Estimates, from a fitted model

# ML-estimated atomic volume Ω [Å³]; ML-estimated compression modulus [GPa]; ML-estimated total thermal conductivity [W/(m K)]; ML-estimated polycrystalline Young's modulus [gigapascals]; ML-estimated rigidity modulus [GPa]
KLaTe4, 35.8 29 1.1 38.9 15.5
PrPt16O44 (praseodymium platinum oxide), 11.65 130 9 134 52
Cl3 Fe1 H6 O3, 13.05 20 2.3 26.1 10.2
N1 O2 Tb1 Y3, 17.04 120 8 174 71
Ca3 Ni1 O12 S4, 13.94 46 2.2 59 23.3
Sn4H26I12O15, 17.48 13 1.4 17.0 6.9
C8H8Ca3Na2O16, 11.16 35 2.0 43.9 17.0
LiSc0.05Eu0.95S2O8, 12.23 57 3.4 74 28.8
O23 Pb5 Sb8 W2, 16.48 41 0.9 57 23.2
intermetallic TiGa2Au4, 16.46 140 9 84 29.2
Li3Mo6P10O38, 12.65 79 4.7 105 41.2
Ag3 F1 O9 Si3 Sn1, 13.19 100 1.1 82 31.2
Cs1 Cu3 F6 O8 V3, 13.59 44 1.5 69 26.3
Cl2 Mn3 Nb2 O13 Sm2, 13.93 90 2.2 114 45.2
H2 Li1 N1 O3 Se1, 11.43 23 1.3 31.8 12.4
intermetallic La2CuAl0.72Ga11.28, 19.33 75 22 101 39.0
Ag4 C2 Co2 Ge2 S11, 20.5 33 0.8 36.7 14.0
Fe2.88Co0.12Se4, 17.98 35 2.5 45.9 18.1
Li5V2P3O15, 11.13 52 2.9 87 35.2
Na4MoSe5 (P-1), 25.5 22 1.0 23.3 9.1
K0.81Rb0.19NbO3, 13.38 130 3.1 142 54
GdRuC2 (gadolinium ruthenium carbide), 13.20 170 15 211 86
Fe7 H3 O27 P6, 10.95 90 5.0 131 51
PrCuB4 (praseodymium copper boride), 10.96 160 25 292 122
Na2 O12 S3 V2, 12.45 39 2.5 64 25.2
Ag1 F1 H4 N1 O3 V1, 10.15 39 1.0 37.4 14.0
LiGdSe2 (lithium gadolinium selenide), 23.7 42 1.8 61 25.2
HoNi2C (holmium nickel carbide), 13.25 150 11 164 63
Li2O17S4Sc2V2, 12.22 55 2.4 81 32.5
BiSF (Pnma), 20.2 45 1.2 53 21.4
NaFeRbMoO5, 16.02 42 1.7 49.8 19.2
P4 Si2 Sr3, 24.8 54 2.8 82 33.4